# ML estimates for known or invented materials (not first-principles results)

[ML-r2SCAN+rVV10] Au(001)/CaO(001) (rock salt type) (remark: this method failed a lab check): ideal work of separation = 0.9 J/m2
[ML-r2SCAN+rVV10] Cu3Au(111)/VC(001) (rock salt type) (remark: this method failed a lab check): ideal work of separation = 2.1 J/m2